Estimated by a model fitted to DFT

At the ML-predicted r2SCAN+rVV10 level, NiAs-type RhTe (10-10) on top of orthorhombic LaInO3 (001) (remark: this method failed a lab check: work of separation) shows a separation work of 0.72 J/m^2. At the ML-predicted r2SCAN+rVV10 level, cubic BaZrO3 (100) on top of tetragonal CdSiAs2 (101) shows a separation work of 0.49 J/m^2. At the ML-predicted r2SCAN+rVV10 level, hexagonal MoN (10-10) on top of tetragonal ZnGa2Te4 (100) (remark: this method failed a lab check: work of separation) shows a separation work of 0.97 J/m^2. According to ML-predicted r2SCAN+rVV10, Cmcm NiB(010) on P63/m Si3N4(10-10) (remark: this method failed a lab check: work of separation) has a separation work of 1.91 J/m^2. According to ML-predicted r2SCAN+rVV10, hexagonal Zn (0001) on top of face-centered cubic Al (111) has a separation work of 1.42 J/m^2. At the ML-predicted r2SCAN+rVV10 level, Ir (111)/N-terminated Ta2N (11−21) (remark: this method has passed no lab check, and failed one on pairs that react) shows an ideal work of separation (W_sep) of 3.35 J/m^2. According to ML-predicted r2SCAN+rVV10, Im-3m Nb(110) on F-43m BeS(111)B (remark: this method failed a lab check: work of separation) has a separation work of 1.65 J/m^2. According to ML-predicted r2SCAN+rVV10, sulvanite-type Cu3VSe4 (100) on top of tetragonal Cu2ZnGeSe4 (001) has a separation work of 0.96 J/m^2.